Estimated by a model fitted to DFT

| Compound | Functional | Remark | Work of separation per unit area [J/m²] |
|---|---|---|---|
| film of ZrN (100) [Fm3̄m] on BaSiO₃ (001) [P2₁2₁2₁] | ML-estimated r²SCAN+rVV10 | this method failed a lab check: work of separation | 0.93 |
| film of Pb (111) [Fm3̄m] on ZrW₂ (111) [Fd3̄m] | ML-estimated r²SCAN+rVV10 | - | 2.98 |
| Imm2 Cu2GeTe3(010) on I4/mmm Ca4As2O(101) | ML-estimated r²SCAN+rVV10 | this method failed a lab check: work of separation | 0.89 |
| Pbcm TlF(100) on Fm-3m KF(100) | ML-estimated r²SCAN+rVV10 | - | 0.25 |
| film of SnWO₄ (010) [Pnna] on InGaN₂ (010) [Pmc2₁] [wurtzite (10-10)] | ML-estimated r²SCAN+rVV10 | - | 1.06 |
| Fm-3m CdF2(111) on P42/mnm MgTa2O6(100) | ML-estimated r²SCAN+rVV10 | - | 1.26 |
| film of FeAl₆ (111) [Cmcm] on Ag₂GeS₃ (100) [Cmc2₁] | ML-estimated r²SCAN+rVV10 | this method failed a lab check: work of separation | 1.17 |
| Im-3m K(111) on I4/mmm NbGa3(101) | ML-estimated r²SCAN+rVV10 | - | 1.12 |
| film of HoS (100) [Fm3̄m] on Re (101̄0) [P6₃/mmc] | ML-estimated r²SCAN+rVV10 | - | 2.36 |
| film of NdSb (100) [Fm3̄m] on Mo₃Ge (100) [Pm3̄n] | ML-estimated r²SCAN+rVV10 | - | 2.11 |
| film of NbB (010) [Cmcm] on Mo (110) [Im3̄m] | ML-estimated r²SCAN+rVV10 | - | 4.92 |
| film of Nb₅Te₄ (100) [I4/m] on BaAg₅ (112̄1) [P6/mmm] | ML-estimated r²SCAN+rVV10 | - | 0.65 |
| P-3m1 NiTe2(0001) on C2/m Nb2Se(001) | ML-estimated r²SCAN+rVV10 | - | 0.8 |
| film of Cr (100) [Im3̄m] on YNiSb (110) [F4̄3m] | ML-estimated r²SCAN+rVV10 | this method failed a lab check: work of separation | 2.18 |
| film of FeAs₂ (010) [Pnnm] on LaSeF (101̄2) [P6₃/mmc] | ML-estimated r²SCAN+rVV10 | - | 0.84 |
| film of CaH₂ (100) [Pnma] on InTaO₄ (111̄) [P2/c] | ML-estimated r²SCAN+rVV10 | - | 1.75 |